Machine-learning estimates, not calculations

formula & method & remark & result \\
\hline
trigonal Ba$_3$MgNb$_2$O$_9$(11-20)/orthorhombic Sr$_3$SiO(100) stack & ML-estimated r2SCAN+rVV10 & - & work of separation per unit area 1.01 J/m^2 \\
P63/mmc Pr(0001) on P21/c Pd7Se2(001) & ML-estimated r2SCAN+rVV10 & - & work of separation per unit area 3.41 J/m^2 \\
hexagonal Ti$_2$InN(0001)/cubic K(111) stack & ML-estimated r2SCAN+rVV10 & - & work of separation per unit area 1.08 J/m^2 \\
orthorhombic SrSn(001)/cubic MgAu(110) stack & ML-estimated r2SCAN+rVV10 & - & work of separation per unit area 1.28 J/m^2 \\
cubic Na(100)/cubic SrMg(100) stack & ML-estimated r2SCAN+rVV10 & - & work of separation per unit area 0.88 J/m^2 \\
cubic PbSe(100)/tetragonal NdOCl(001) stack & ML-estimated r2SCAN+rVV10 & - & work of separation per unit area 0.25 J/m^2 \\
orthorhombic AlInN$_2$(100) [wurtzite (11-20)]/hexagonal InN(10-10) stack & ML-estimated r2SCAN+rVV10 & - & work of separation per unit area 2.05 J/m^2 \\
trigonal Ag$_2$F(10-10)/cubic Co$_2$MnGa(111) stack & ML-estimated r2SCAN+rVV10 & - & work of separation per unit area 2.44 J/m^2 \\
orthorhombic PtSi(011)/cubic GeTe(111) stack & ML-estimated r2SCAN+rVV10 & this method failed a lab check: work of separation & work of separation per unit area 0.93 J/m^2 \\
Immm Nb3B4(001) on P42/mnm NiF2(110) & ML-estimated r2SCAN+rVV10 & this method failed a lab check: work of separation & work of separation per unit area 1.31 J/m^2 \\
cubic YMg(111)/cubic NdTe(100) stack & ML-estimated r2SCAN+rVV10 & - & work of separation per unit area 1.29 J/m^2 \\
orthorhombic BaAg$_2$(011)/orthorhombic BaCu$_2$S$_2$(001) stack & ML-estimated r2SCAN+rVV10 & this method failed a lab check: work of separation & work of separation per unit area 1.51 J/m^2 \\
orthorhombic SrSnO$_3$(001)/cubic KMgH$_3$(110) stack & ML-estimated r2SCAN+rVV10 & - & work of separation per unit area 2.31 J/m^2 \\
cubic PaAs(100)/hexagonal MoP(0001) stack & ML-estimated r2SCAN+rVV10 & - & work of separation per unit area 3.94 J/m^2 \\
interface between Co(0001) and LiTaO$_3$(11−20) & ML-estimated r2SCAN+rVV10 & this method failed a lab check: a work of adhesion's change between two substrates & interface separation energy 1.55 J/m^2 \\
Pm-3n Mo3Ga(100) on Fm-3m TaN(100) & ML-estimated r2SCAN+rVV10 & - & work of separation per unit area 3.35 J/m^2 \\